Estimates, from a fitted model

For each compound: ML-estimated thermal conductivity κ [W/mK]; ML-estimated volume per atom [Å³]; ML-estimated Debye temperature θ_D [kelvin]
Na2ScCuCl7: 1.02, 24.1, 214
TbCl3O9: 1.69, 14.66, 265
GaPPd3: 9.9, 14.57, 245
Ge0.8Sn0.2: 7.9, 24.6, 309
ZnSnP0.6As1.4: 2.86, 24.3, 298
MgGeAs2 (magnesium germanium arsenide): 8.4, 24.3, 296
Fm-3m Cd2Ge: 17.6, 22.8, 230